Crystal, Symmetry, Functional, Result
Al6Fe16GePt, P2, ML-r²SCAN, Debye temperature 425 K
Cu4Mg3Pd2, C2/m, ML-r²SCAN, bulk modulus −V(∂P/∂V) 106 GPa
CsH3N2O4Te4, C2/c, ML-r2SCAN+rVV10, estimated volume deformation potential of the minimum direct band gap 1.68 eV
BaNa2Se2, I4/mmm, ML-r2SCAN shifted to the HSE06 gap, refractive index at a wavelength of 589 nm 2.27
BH3NiO10P2Sr, C2/c, ML-r2SCAN+U, estimated bandgap volume deformation potential αV -2.16 eV
IrPt7, Fm-3m, ML-r²SCAN, density of states at the Fermi energy 1.61 per eV per atom
SrTiN2 (001) deposited on GeAs2 (010) (Pnnm), -, ML-r2SCAN+rVV10, dipole potential step across the interface -2.13 eV
Ge16PdSc15Zn16, P2/c, ML-r²SCAN, Im ε_inter at ħω = 3 eV 18.6